# Machine-learning estimates (not first-principles results)

ML-r²SCAN and r²SCAN+rVV10 gives Rb4OCl2 (space group I4/mmm) a high-frequency dielectric constant of 2.50. ML-hybrid DFT (HSE06) predicts that MgZn3S4 (space group I-42m) has a high-frequency dielectric constant of 4.78. ML-DFT (r2SCAN) predicts that holmium(III) telluride (space group C2/m) has a high-frequency dielectric constant of 8.4. ML-PBEsol+U predicts that CdNiGe2F12 (space group P2) has a high-frequency dielectric constant of 2.31. ML-r²SCAN and r²SCAN+rVV10 gives LiGeO2F (space group Pbca) a high-frequency dielectric constant of 2.74. ML-DFT (r2SCAN) gives Rb3Na2ReF9 (space group P4/mmm) an ion-clamped dielectric constant (r²SCAN) of 2.14. ML-DFT (r2SCAN) gives KBe(BH4)3 (space group P-1) a high-frequency dielectric constant of 2.26. ML-PBE0 gives CaGeSeO6 (space group P312) a high-frequency dielectric constant of 3.23.